Neural-network predictions (not calculations):

Formula; Symmetry; System; Theory; Remark; Result
Pd5Ag2Se; I4/mmm; -; ML-r²SCAN; -; bulk modulus 141 GPa
single-layer MoSe2 supported on Ag(100); -; -; ML-r2SCAN+rVV10; -; unrelaxed work of separation 0.75 J/m²
Y2C2O7; C2/m; oxygen self-interstitial, in the growth limit that most favours this defect; ML-r2SCAN with HSE06 band edges; further charges may be stable; formation energy with Fermi level in mid gap 1.12 eV
NaCaAlF6; P321; -; ML-r²SCAN; -; formation energy -3.82 eV per atom
InMo3; Fm-3m; -; ML-LDA; -; formation energy 0.18 eV per atom
Pr2SiS; P4/mmm; -; ML-HSE06; 4f levels left out; estimated band gap 0.00 eV
GaAs(110) with a Ta2B overlayer; -; -; ML-r²SCAN; -; interface energy 1.38 J/m²
Fm-3m Pb(100) on Pnma Ni2Ge(101), fit 3; -; -; ML-r2SCAN+rVV10; this method failed a lab check; work of separation 1.95 J/m²
Ca3Sn on amorphous HfO2; -; -; ML-r²SCAN; "a learned potential made the glass; this method failed a lab check"; effective work function 3.21 eV
Ir2CoGa2; I41/amd; -; ML-r²SCAN; -; estimated band gap 0.00 eV
a-Ti24.6Sc10.5O64.9; -; -; ML-r2SCAN+rVV10; a learned potential made the glass; Young's modulus 128 GPa
LiTi3ClO3F6; P1; -; ML-r²SCAN; -; formation energy -3.30 eV per atom